Formula, Space group, Case, Method, Remark, (-/0) charge transition level above the VBM [eV]
Cu3VSe4, P-43m, N on Se's site, ML-HSE, further charges may be stable, 0.34
CuAuSc2S4, Pmc2_1, magnesium substitutional on scandium (MgSc), ML-HSE, further charges may be stable, 0.06